# Approximate values from a learned model for real and hypothetical materials (not simulated directly)

formula  symmetry  functional  ΔEf [eV per atom]
YGd3O6  R-3, no. 148  ML-r²SCAN+rVV10  -3.82